compound; theory; ΦBn [eV]
Ni(111) deposited on Li2SiO3(100); ML-r2SCAN+rVV10 with HSE06 band edges; 3.40